According to ML-r²SCAN, a crystalline ZrTiC2/a-ZrO2 stack, with 2 O/nm² at the interface (remark: a learned potential made the glass; this method failed a lab check) has an effective gate work function φm,eff of 3.50 eV.